| Compound | Space group | Theory | Remark | Result |
|---|---|---|---|---|
| SrSn(010)/La2Si2O7(011) contact | - | ML-r2SCAN+rVV10 with HSE06 band edges | this method failed a lab check | φBp 5.01 eV |
| Al3BiAu16N20 | R-3m | ML-DFT (r2SCAN) | - | E_coh with spin-orbit coupling 3.83 eV atom⁻¹ |